Properties predicted by machine learning for real and hypothetical materials

| Compound | Theory | Remark | Separation work [J m-2] |
|---|---|---|---|
| Rh(001) in contact with Ga2O3(010) (β-gallia type) | ML-r2SCAN+rVV10 | this method failed a lab check | 2.36 |
| CoAl(110) in contact with B-terminated rhenium diboride-type ReB2(0001) | ML-r2SCAN+rVV10 | this method failed a lab check | 3.34 |
| Sb(0001) in contact with Ta-terminated CuAl2-type Ta2B(001) | ML-r2SCAN+rVV10 | this method failed a lab check | 2.21 |
| Rh(001) in contact with Ca-terminated orthorhombic perovskite-type CaTiO3(010) | ML-r2SCAN+rVV10 | this method failed a lab check | 1.36 |
| Au(111) in contact with rhombohedral oxyfluoride-type YOF(0001) | ML-r2SCAN+rVV10 | this method failed a lab check | 0.44 |
| Zn(0001) on Pt2Si(100) (ThH2 structure) | ML-r2SCAN+rVV10 | this method failed a lab check | 2.17 |
| CuZn(110) on KCl(001) (rock salt structure) | ML-r2SCAN+rVV10 | this method failed a lab check | 0.29 |
| NiAl(110) on BeO(11−20) (wurtzite structure) | ML-r2SCAN+rVV10 | this method failed a lab check | 0.58 |
| Pd(111) in contact with wurtzite-type GaN(10−10) | ML-r2SCAN+rVV10 | this method failed a lab check | 2.38 |
| TiN(001) in contact with matlockite-type BiOCl(001) | ML-r2SCAN+rVV10 | this method failed a lab check | 0.47 |
| TiN(001) in contact with HfO2(−111) (baddeleyite type) | ML-r2SCAN+rVV10 | this method failed a lab check | 1.26 |
| Al(111) in contact with MnP-type NiGe(111) | ML-r2SCAN+rVV10 | this method failed a lab check | 2.19 |